Estimated by a model fitted to DFT

When Ca2PI(0001) with a LiGa(100) overlayer is calculated with surrogate r2SCAN+rVV10 (remark: this method failed a lab check: work of separation), the interfacial work of separation is 0.2 J m-2.
When NaF(100) with a Li2Te(111) overlayer is calculated with surrogate r2SCAN+rVV10, the interfacial work of separation is 0.4 J m-2.